Machine-learning estimates, not calculations

Calculations on the Cu-Na pair (Cu_Hf–Na_i) in polar orthorhombic hafnia (Pca2_1) with ML-predicted HSE yield a binding energy Eb for (Cu_Hf-Na_i)^{2+} from Cu_Hf^{1+} + Na_i^{1+} (isolated defects minus complex) of 0.55 eV.
With estimated HSE, we obtain for the Te-Zr pair (Te_As–Zr_Ga) in zinc blende gallium arsenide a binding energy Eb for (Te_As-Zr_Ga)^{0} from Te_As^{1+} + Zr_Ga^{1+} + 2 e⁻ (isolated defects minus complex) of -0.04 eV.
With ML-HSE, we obtain for the Ge-Cr pair (Ge_Si–Cr_i) in β-silicon nitride a binding energy Eb for neutral defects (isolated defects minus complex) of 0.48 eV.
Calculations on the Sr-W pair (Sr_Hf–W_Hf) in ordered Hf0.5Zr0.5O2 (Pc) (ordered mixed crystal) with ML-estimated HSE (remark: shallow levels aren't counted) yield a (2-/3-) defect level below the bottom of the conduction band of 0.58 eV.
Calculations on N on Al's site next to Sc on Al's site in wurtzite AlN (P63mc) with ML-HSE (remark: shallow levels aren't counted) yield a (2-/3-) defect level above the top of the valence band of 4.58 eV.
Calculations on the La-Li pair (La_Al–Li_Al) in α-aluminum oxide (R-3c) with ML-HSE yield a binding energy Eb for neutral defects (isolated defects minus complex) of 1.46 eV.
With ML-predicted HSE, we obtain for migration of the La interstitial in fluorite-type calcium fluoride (triply positive) a migration barrier of 2.98 eV.
Calculations on the Sc-Si pair (Sc_La–Si_Al) in rhombohedral perovskite LAO with surrogate HSE yield a binding energy Eb for neutral defects (isolated defects minus complex) of 0.07 eV.
Calculations on the Hf-Lu pair (Hf_Sr–Lu_Ti) in tetragonal STO (I4/mcm) with ML-predicted HSE yield a binding energy Eb for (Hf_Sr-Lu_Ti)^{1+} from Hf_Sr^{2+} + Lu_Ti^{1-} (isolated defects minus complex) of 0.14 eV.
Calculations on Ag on Si's site next to Ag on Si's site in diamond cubic Si (Fd-3m) with surrogate HSE yield a binding energy Eb for (Ag_Si-Ag_Si)^{2-} from Ag_Si^{1-} + Ag_Si^{1-} (isolated defects minus complex) of 1.55 eV.
Calculations on the N-Li pair (N_P–Li_i) in ZB indium phosphide with surrogate HSE yield a binding energy Eb for neutral defects (isolated defects minus complex) of 0 eV.
Calculations on Zr on O's site next to interstitial Be in ZrSiO4 (I41/amd) with ML-estimated HSE yield a binding energy Eb for EF at midgap (isolated defects minus complex) of -0.1 eV.
With ML-estimated HSE, we obtain for interstitial Cu next to interstitial Cu in 4H-SiC (P63mc) a binding energy Eb for (Cu_i-Cu_i)^{2+} from Cu_i^{1+} + Cu_i^{1+} (isolated defects minus complex) of -0.12 eV.
Calculations on B on Ge's site next to interstitial F in diamond-cubic Ge (Fd-3m) with ML-predicted HSE yield a binding energy Eb for (B_Ge-F_i)^{0} from B_Ge^{1-} + F_i^{1+} (isolated defects minus complex) of 0.72 eV.
With ML-HSE, we obtain for Al migration by the interstitial mechanism in ZrO2 (P42/nmc) (tetragonal, charge +3) a migration barrier of 2.24 eV.
Calculations on the Ba-Sb pair (Ba_Sc–Sb_Sc) in cubic scandia with ML-predicted HSE yield a binding energy Eb for (Ba_Sc-Sb_Sc)^{3-} from Ba_Sc^{1-} + Sb_Sc^{2-} (isolated defects minus complex) of -0.18 eV.
Calculations on the S-Y pair (S_O–Y_Ge) in rutile germania with ML-predicted HSE (remark: shallow levels aren't counted) yield a (3+/1+) defect level above the top of the valence band of 1.08 eV.
Calculations on the Ni-Na pair (Ni_Hf–Na_i) in HfSiO4 (hafnium silicate) (I4_1/amd) with surrogate HSE yield a binding energy Eb for (Ni_Hf-Na_i)^{2-} from Ni_Hf^{3-} + Na_i^{1+} (isolated defects minus complex) of 2.35 eV.
With estimated HSE, we obtain for the H-Li pair (H_i–Li_i) in wurtzite zinc oxide (remark: shallow levels aren't counted) a (2+/0) defect level above the top of the valence band of 2.52 eV.
With ML-HSE, we obtain for the Be-Hf pair (Be_In–Hf_In) in bixbyite indium(III) oxide (remark: shallow levels aren't counted) a (1+/0) defect level above the top of the valence band of 0.82 eV.
With ML-estimated HSE, we obtain for the Ag-C pair (Ag_Ga–C_i) in wurtzite gallium nitride a binding energy Eb for (Ag_Ga-C_i)^{2-} from Ag_Ga^{2-} + C_i^{0} (isolated defects minus complex) of 0.76 eV.
Calculations on the Te-Cu pair (Te_P–Cu_i) in zinc blende gallium phosphide with surrogate HSE yield a binding energy Eb for (Te_P-Cu_i)^{0} from Te_P^{1+} + Cu_i^{1-} (isolated defects minus complex) of 0.65 eV.
With ML-predicted HSE, we obtain for the In-Si pair (In_Sn–Si_O) in tetragonal rutile tin dioxide a binding energy Eb for EF at the CBM (isolated defects minus complex) of -0.13 eV.
With surrogate HSE, we obtain for the F-Si pair (F_As–Si_B) in cubic boron arsenide (F-43m) (remark: shallow levels aren't counted) a (0/1-) defect level above the top of the valence band of 1.08 eV.